ML-DFT-r2SCAN gives Ba$_3$Sb$_2$O$_9$ (space group R-3c, #167) (for T = 300 K) an isotopically pure lattice thermal conductivity of 1.56 W/(m K).
ML-DFT-r2SCAN predicts that a-Ge$_{20}$Te$_{63}$Se$_{17}$ (remark: a learned potential made the glass) has a static dielectric constant of 22.6.
ML-DFT-HSE06 predicts that Ba3PoO6 (space group P1) has an estimated band gap of 3.14 eV.
ML-r²SCAN+rVV10 gives a neutral Li-site vacancy (VLi) in Li$_2$MnCdTePbSe$_5$ (space group R3m, #160) (under lithium-rich conditions) a formation energy of 2.76 eV.
ML-DFT-HSE06 predicts that the (010) face of Cs$_3$La$_2$YO$_6$ (space group C2/m, #12) (from the bulk band edges) has an ionization potential of 3.54 eV.
ML-DFT-r2SCAN predicts that the (110) face of TiRh$_2$Au (space group P4/mmm, #123) has a surface energy of 2.16 J/m2.
ML-r²SCAN+rVV10 gives H2MnNb2 (space group P-3) a formation energy of -0.15 eV/atom.
ML-r²SCAN+rVV10 predicts that the 1L-α-In$_2$Se$_3$ (octahedral indium down)/bismuth(0001) interface has a unrelaxed work of separation of 0.35 J/m².
ML-HSE06 + spin-orbit coupling predicts that Al0.8125Ga0.1875As0.25P0.75/In0.9375Ga0.0625P on GaAs(001) (remark: this method failed a lab check) has an electron barrier from the first layer into the second of -0.05 eV.
ML-r²SCAN+rVV10 gives a cubic lead selenide (110)/cubic lead titanate (110) stack (remark: this method failed a lab check) a work of separation of 0.75 J/m².
ML-r²SCAN+D3 predicts that a-Sb$_5$Si$_5$S$_{90}$ (remark: a learned potential made the glass) has a formation energy of -0.06 eV/atom.
ML-r²SCAN+rVV10 with HSE06 band edges gives the hexagonal beryllium oxide (10-10)/tetragonal zinc phosphide (100) heterojunction a valence offset (film less substrate) of -4.29 eV.